Crystal, Space group, System, Functional, Remark, Result
ZnIn2CuAs3Se7, P31c, T = 300 K, ML-DFT (r2SCAN), -, lattice contribution to thermal conductivity in the isotopically pure limit 1.10 W/m·K
Zr17SiS36, P-6m2, -, ML-HSE06+D3, -, predicted band gap 1.15 eV
Ni2BGe, Fm-3m, -, ML-DFT (r2SCAN), -, average linear thermal expansion coefficient at 300 K 16.1 10⁻⁶/K
TiSe2/monolayer HfSe2 contact, -, -, ML-r2SCAN+rVV10, -, rigid work of separation 0.25 J/m^2
ZnSc4N3, P63/mmc, (0001) surface, ML-DFT (r2SCAN), -, surface energy 1.45 J/m^2
monolayer WSe2/a-Hf0.7Ga0.3O1.85 interface, -, -, ML-r2SCAN with hybrid band edges, a learned potential made the glass; this method failed a lab check, conduction band offset (insulator relative to the semiconductor) 1.13 eV
SrPd2Se4 (001) surface, P2_1/m, from the bulk band edges, ML-r2SCAN+rVV10, -, E_vac − E_VBM 3.65 eV
Hf2TeSe3, P-3m1, -, ML-r2SCAN+rVV10, -, electron effective mass m* 0.48 m0
WOAg, P21/c, -, ML-DFT (r2SCAN), -, shear modulus μ 50 GPa
LaSi2 on an AlAs(110) substrate, -, -, ML-DFT (r2SCAN), -, interface energy 0.14 J/m^2
ZrTi7Zn8Ga16, P4/mmm, -, ML-DFT (r2SCAN), -, predicted band gap 0.00 eV
TiPt2Pd (111) surface, P4/mmm, -, ML-r2SCAN+rVV10, -, work function Φ 5.20 eV